Surrogate-model predictions

Formula & Symmetry & Case & Theory & Binding energy (Fermi level at the host's own trapped hole's level) [eV] \\
\hline
monoclinic HfO2 & P21/c & Zr_Hf-H_i pair & ML-predicted HSE06 & 0.01 \\